Machine-learning estimates, not calculations

Task: estimate the ML-predicted r2SCAN+rVV10 result for Fdd2 Y3Ge5(010) on R-3c Ti2O3(11-20).
Answer: W_sep 1.32 J/m^2

Q: What does ML-predicted r2SCAN+rVV10 give for La(001) on Al2O3(100) (β-gallia structure) (remark: this method failed a lab check: a work of adhesion's change between two substrates)?
A: The W_sep is 0.59 J/m^2.

Task: estimate the ML-predicted r2SCAN+rVV10 result for triclinic HfZrO4(001) [baddeleyite (001)] on a cubic SrO(100) substrate.
Answer: W_sep 1.58 J/m^2

Task: estimate the ML-predicted r2SCAN+rVV10 result for zircon-type CaCrO4(100) on an orthorhombic CaSO4(100) substrate.
Answer: W_sep 0.95 J/m^2

Task: estimate the ML-predicted r2SCAN+rVV10 result for P-6m2 MoC(11-20) on P4/nbm BaAl2Te4(100) (remark: this method failed a lab check: work of separation).
Answer: W_sep 1.18 J/m^2

Task: estimate the ML-predicted r2SCAN+rVV10 result for tetragonal CuGaS2(101) on a fergusonite GdNbO4(110) substrate.
Answer: W_sep 0.91 J/m^2

Task: estimate the ML-predicted r2SCAN+rVV10 result for Nb(110)/Sc2Si2O7(110) (remark: this method failed a lab check: a work of adhesion's change between two substrates).
Answer: W_sep 1.52 J/m^2

Task: estimate the ML-predicted r2SCAN+rVV10 result for Pm-3m NdCd(111) on P21/m ZrSe3(001) (remark: this method failed a lab check: work of separation).
Answer: W_sep 1.85 J/m^2

Q: What does ML-predicted r2SCAN+rVV10 give for Pm-3m YMg(100) on Pm-3m LaSn3(100)?
A: The W_sep is 2.37 J/m^2.

Q: What does ML-predicted r2SCAN+rVV10 give for RuAl(110)/TaN-ended Ta2N(11−21) (remark: this method has passed no lab check, and failed one on pairs that react)?
A: The W_sep is 4.36 J/m^2.

Q: What does ML-predicted r2SCAN+rVV10 give for C15 ZrW2(110) on a rhombohedral LaCuO3(10-14) substrate?
A: The W_sep is 5.58 J/m^2.

Task: estimate the ML-predicted r2SCAN+rVV10 result for rock-salt HoS(100) on a fcc Pd(100) substrate.
Answer: W_sep 2.89 J/m^2

Task: estimate the ML-predicted r2SCAN+rVV10 result for Pm-3m BaSnO3(110) on Pnma SrZrO3(001).
Answer: W_sep 3.26 J/m^2

Q: What does ML-predicted r2SCAN+rVV10 give for trigonal Sc2C(01-11) on a hexagonal WC(10-10) substrate?
A: The W_sep is 3.65 J/m^2.

Q: What does ML-predicted r2SCAN+rVV10 give for tetragonal MnPd(110) on an α-Ti2Se(010) substrate?
A: The W_sep is 3.2 J/m^2.

Q: What does ML-predicted r2SCAN+rVV10 give for tetragonal TiAl(101) on a tetragonal CoPt(001) substrate?
A: The W_sep is 5.14 J/m^2.

Q: What does ML-predicted r2SCAN+rVV10 give for La(111) on LaAlO3(10−14) (rhombohedral perovskite structure) (remark: this method failed a lab check: a work of adhesion's change between two substrates)?
A: The W_sep is 1.96 J/m^2.

Q: What does ML-predicted r2SCAN+rVV10 give for L10 MnPt(110) on a pyrochlore Bi2Ru2O7(111) substrate?
A: The W_sep is 2.47 J/m^2.

Task: estimate the ML-predicted r2SCAN+rVV10 result for P63/mcm Zr5Si3(10-10) on Fm-3m HoAs(100).
Answer: W_sep 2.18 J/m^2

Q: What does ML-predicted r2SCAN+rVV10 give for Al(111)/Ta2C(0001) (remark: this method has passed no lab check, and failed one on pairs that react)?
A: The W_sep is 4.05 J/m^2.

Q: What does ML-predicted r2SCAN+rVV10 give for Fd-3m YRh2(110) on Pnma NdGaO3(001) (remark: this method failed a lab check: work of separation)?
A: The W_sep is 2.41 J/m^2.

Q: What does ML-predicted r2SCAN+rVV10 give for Im-3m Ir3Ge7(110) on Fm-3m RbBr(110) (remark: this method failed a lab check: work of separation)?
A: The W_sep is 0.46 J/m^2.

Task: estimate the ML-predicted r2SCAN+rVV10 result for cubic CoSi2(110) on a D03 Fe3Al(100) substrate.
Answer: W_sep 3.98 J/m^2

Task: estimate the ML-predicted r2SCAN+rVV10 result for Zn(0001) on TiO2(001) (anatase structure) (remark: this method failed a lab check: a work of adhesion's change between two substrates).
Answer: W_sep 0.59 J/m^2